# Estimates from a network trained on simulations for real and hypothetical materials (not first-principles results)

Cu3Os/a-ZrO2, with 2 O/nm² at the interface was studied in ML-DFT-r2SCAN (remark: a learned potential made the glass), where its rigid work of separation equals 2.16 J m-2.
Within ML-DFT-r2SCAN, crystalline Nb3YN4/a-Al2O3, with 7 O/nm² at the interface (remark: a learned potential made the glass) is found to have a rigid work of separation of 3.88 J m-2.
Within ML-DFT-r2SCAN, Sr3Ta/a-ZrO2 (remark: a learned potential made the glass) is found to have a rigid work of separation of 3.17 J m-2.
La/a-ZrO2 was studied in ML-DFT-r2SCAN (remark: a learned potential made the glass), where its rigid work of separation equals 3.85 J m-2.
Within ML-DFT-r2SCAN, RuOs on amorphous HfO2 (remark: a learned potential made the glass) is found to have a rigid work of separation of 2.17 J m-2.
Within ML-DFT-r2SCAN, Mo3Si/a-Al2O3 (remark: a learned potential made the glass) is found to have a rigid work of separation of 1.62 J m-2.
crystalline Cu3WN4 on amorphous Al2O3 was studied in ML-DFT-r2SCAN (remark: a learned potential made the glass), where its rigid work of separation equals 1.49 J m-2.
Within ML-DFT-r2SCAN, crystalline NbYN2 on amorphous ZrO2 with 4.5 O/nm² between them (remark: a learned potential made the glass) is found to have a rigid work of separation of 4.92 J m-2.
Within ML-DFT-r2SCAN, MoAu/a-HfO2, with 4.5 O/nm² at the interface (remark: a learned potential made the glass) is found to have a rigid work of separation of 2.62 J m-2.
MoSi3 on amorphous HfSiO4 was studied in ML-DFT-r2SCAN (remark: a learned potential made the glass), where its rigid work of separation equals 0.80 J m-2.
ReTi/a-Al2O3, with 7 O/nm² at the interface was studied in ML-DFT-r2SCAN (remark: a learned potential made the glass), where its rigid work of separation equals 2.76 J m-2.
Within ML-DFT-r2SCAN, Ti3Pd/a-Al2O3, with 4.5 O/nm² at the interface (remark: a learned potential made the glass) is found to have a rigid work of separation of 2.95 J m-2.
Within ML-DFT-r2SCAN, crystalline W3HfN4/a-SiO2 (remark: a learned potential made the glass) is found to have a rigid work of separation of 0.73 J m-2.
RhTa/a-Al2O3, with 2 O/nm² at the interface was studied in ML-DFT-r2SCAN (remark: a learned potential made the glass), where its rigid work of separation equals 2.63 J m-2.
crystalline Zr3TaC4/a-ZrO2 was studied in ML-DFT-r2SCAN (remark: a learned potential made the glass), where its rigid work of separation equals 1.98 J m-2.
PtRu/a-HfO2 was studied in ML-DFT-r2SCAN (remark: a learned potential made the glass), where its rigid work of separation equals 1.76 J m-2.